| Formula | Space group | Method | Universal anisotropy index |
|---|---|---|---|
| ScFe₂Sb₃ | P6₃/mmc | ML-r2SCAN | 0.44 |
| LiRb₂MoFe₆ | Aea2 | ML-r2SCAN+U | 1.80 |
| Sr₂Pd₄Al₅ | Pnma | ML-r2SCAN | 0.200 |
| LaMgSn2 | P4/mmm | ML-r2SCAN | 0.42 |